Estimates for ideal, clean interfaces

ML-predicted r2SCAN+rVV10 predicts that a 3C-Ag(100)/monoclinic Pd<sub>5</sub>B<sub>2</sub>(201) junction has an interface separation energy of 2.59 J/m^2.
ML-predicted r2SCAN+rVV10 gives P63/m Ba4Ta2O9(0001) on R-3m NiBr2(0001) an interface separation energy of 0.31 J/m^2.
ML-predicted r2SCAN+rVV10 predicts that a rhombohedral PdCoO<sub>2</sub>(0001)/cubic ScPd<sub>3</sub>(111) junction has an interface separation energy of 4.4 J/m^2.
ML-predicted r2SCAN+rVV10 gives an orthorhombic Ag<sub>3</sub>Sn(100)/B2 HoHg(110) junction an interface separation energy of 1.94 J/m^2.
ML-predicted r2SCAN+rVV10 predicts that a face-centered cubic Al(100)/cubic HfW<sub>2</sub>(110) junction has an interface separation energy of 4.38 J/m^2.
ML-predicted r2SCAN+rVV10 predicts that a tetragonal HgCdTe<sub>2</sub>(100) [zincblende (110)]/cubic NaF(100) junction has an interface separation energy of 0.17 J/m^2.
ML-predicted r2SCAN+rVV10 predicts that Fm-3m ZrC(100) on P63/m Nb3S4(10-10) has an interface separation energy of 1.81 J/m^2.
ML-predicted r2SCAN+rVV10 gives a CsCl-type TiTc(110)/rhombohedral KErTe<sub>2</sub>(10-14) junction (remark: this method failed a lab check: work of separation) an interface separation energy of 1.64 J/m^2.